Estimates from a network trained on simulations for known or invented materials (not simulated directly)

1. CuDyS₂ (R3̄m), at 300 K: ML-r²SCAN+rVV10 isotopically pure lattice thermal conductivity 5.9 W/(m K)
2. amorphous nickel-silicon-boron alloy (80 at.% Ni, 12 at.% Si and 8 at.% B): ML-r²SCAN (remark: a learned potential made the glass) formation energy -0.15 eV/atom
3. Ba2Pd (I41/amd), (105) surface: ML-r²SCAN surface energy 0.39 J/m²
4. Sc2CuAs (P21/m): ML-r²SCAN plasma frequency 2.89 eV